These calculated values have been blurred a little, so none is exact.

If you need the valence-band offset (InAs minus InP0.8125Sb0.1875) for InAs/InP1−xSbx (x = 0.1875), coherently strained to (001)-oriented InAs, approximate HSE06 with spin–orbit coupling gives 0.0 eV.
Checked the approximate r2SCAN+rVV10 work of adhesion W_adh for rigid separation for monolayer MoSSe (Se side down) on As(01-12) and got 0.21 J m-2.
In the approximate r2SCAN+rVV10 with HSE06 band edges description of the ZrSe3/HfS2 vdW heterojunction (remark: this method failed a lab check: barrier for holes), the valence-band offset (HfS2 minus ZrSe3) is -0.96 eV.
For Zn in place of Ge or Si at the interface of Ge on Si(110) (1.59×10¹⁴ per cm²), we find the approximate r²SCAN relative energy when substituting for Ge in the first Ge atomic layer (main interface site = 0) to be 0.16 eV.
Checked the approximate HSE (0/+) charge transition level above the VBM for a complex of Zn incorporated on the Al sublattice and Y incorporated on the Al sublattice in corundum (Al2O3) and got about 0.59 eV.
The upper bound to the energy barrier for migration in three dimensions obtained with approximate r²SCAN for B_i diffusion in rhombohedral LaAlO3 (charge state +3) is 1.71 eV.
According to approximate r2SCAN (Ansatz, on a learned potential's structure, mesh ang: 32), the segregation energy per defect for the Mo Σ13(510) GB with substitutional C at the small-volume site equals about -1.4 eV.
Property: binding energy of the complex (positive = bound) for Fermi level at the valence band maximum; system: a complex of Zn incorporated on the Cu sublattice and Zn incorporated on the Cu sublattice in cuprite (Cu2O); approximate HSE value: -0.40 eV.
Density functional theory with approximate r2SCAN+rVV10 with HSE06 band edges puts the conduction-band offset (CdSe minus LaInO3) for the cubic CdSe(110)/LaInO3(001) interface at -1.7 eV.
As for a complex of Sc incorporated on the Si sublattice and Al incorporated on the Si sublattice in 4H-SiC, the (2-/-) charge transition level below the CBM with approximate HSE comes out at 1.86 eV.
The predicted segregation energy per defect for a (10-12) grain boundary in Ru with S in hole 2, using approximate LDA (VASP, on a learned potential's structure, mesh ang: 32), is about -1.70 eV.
For a complex of Y incorporated on the Al sublattice and Ti incorporated on the Al sublattice in α-Al2O3 (#167), the binding energy of the complex (positive = bound) for Fermi level in the middle of the gap at the approximate HSE level of theory is about 0.32 eV.
Approximate r²SCAN | F on O's site next to a vacancy of Sn in α-SnO (P4/nmm) | ΔE relative to the closest pair (lowest found, q = -1, d = 4.24 Å) | 0.37 eV
For reference, the approximate r2SCAN (Ansatz, on a learned potential's structure, mesh ang: 32) segregation energy per defect for a (10-11) grain boundary in Ru with O in hole 3, in a 2-fold cell is -0.4 eV.
Approximate r2SCAN (VASP, unrelaxed, k points: 2) puts the segregation energy with respect to a bulk site for P for Si in plane 2 (site 2, with 1 Ti and 4 Si as neighbours) at a contact of amorphous Ti0.50Si0.50 on Si, sample 26 at about -0.6 eV.
Using approximate HSE, we find that the binding energy of the complex (positive = bound) for neutral pair from neutral constituents for a complex of a substitutional P impurity and a substitutional Ge impurity in C (#227) is -1.57 eV.
Result for a Σ9(114) grain boundary in Cu with C at interstitial site 1, approximate r²SCAN level, segregation energy per defect: 0.0 eV.
